ML-r²SCAN predicts that Hf–Si–Y–O–N glass (32.7 at.% Hf, 2.6 at.% Si, 1.9 at.% Y, 41.4 at.% O and 21.4 at.% N) (remark: a learned potential made the glass) has an ε_s of 22. ML-r²SCAN gives SiTeSe glass (atomic ratio Si:Te:Se = 23:60:17) (remark: a learned potential made the glass) an ε_s of 13. ML-r²SCAN predicts that Al–Nb–O glass (22.4 at.% Al, 12.6 at.% Nb and 65 at.% O) (remark: a learned potential made the glass) has an ε_s of 13. ML-r²SCAN gives Ti–Y–O glass (24.9 at.% Ti, 10.2 at.% Y and 65 at.% O) (remark: a learned potential made the glass) an ε_s of 27.